MnNb$_2$O$_6$ in P2$_1$/c, monoclinic, pair of Nb_Mn and Mn_Nb antisite defects, charge: 0
functional: ML-r2SCAN meta-GGA
formation energy of a pair of neighbouring anti-site defects: 0.99 eV

Fm-3m BaS(100) on F-43m CdSe(110)
functional: ML-r2SCAN+rVV10 with HSE06 band edges
valence band offset of BaS with respect to CdSe: -0.47 eV

As–Te–Se glass (17 at.% As, 37 at.% Te and 46 at.% Se)
functional: ML-r2SCAN+rVV10
remark: a learned potential made the glass
energy of formation from the elements: 0.07 eV per atom

CaNd$_2$NiO$_5$(111) in Immm, orthorhombic
functional: ML-r2SCAN+U
surface energy γ: 0.96 J/m2

amorphous Ir50Fe28B14Zr8
functional: ML-r2SCAN meta-GGA
remark: a learned potential made the glass; the modulus is about 15% above a fully relaxed glass's
E: 158 GPa

Th$_9$Ti$_4$Si$_9$Ge$_{10}$ in Pmmm, orthorhombic
functional: ML-r2SCAN meta-GGA
plasma energy ħω_p: 2.68 eV

germanium boron oxide glass (B/(Ge+B) = 0.12)
functional: ML-r2SCAN meta-GGA
remark: a learned potential made the glass
static dielectric constant ε$_0$: 5.38

VTc electrode on a-Al$_2$O$_3$
functional: ML-r2SCAN meta-GGA
remark: a learned potential made the glass
work per unit area to separate the interface without relaxation: 2.50 J/m2

AcGeBO$_5$ in P3$_1$21, trigonal
functional: ML-r2SCAN meta-GGA
static dielectric constant κ: 10.8

Sr$_2$GeSbAs in P2$_1$/m, monoclinic
functional: ML-r2SCAN+rVV10
plasma energy ħω_p: 1.11 eV

Al$_{0.5}$Ga$_{0.5}$Sb/CdSe heterostructure on a (001) InAs substrate
functional: ML-HSE06 with spin–orbit coupling
remark: this method failed a lab check
conduction band offset of CdSe with respect to Al$_{0.5}$Ga$_{0.5}$Sb: -1.14 eV

Sr$_5$Ge$_2$Te$_9$As$_{12}$ in P2/m, monoclinic
functional: ML-r2SCAN+rVV10
remark: without LO-TO splitting
highest phonon wavenumber at q = 0 (without LO–TO splitting): 266 1/cm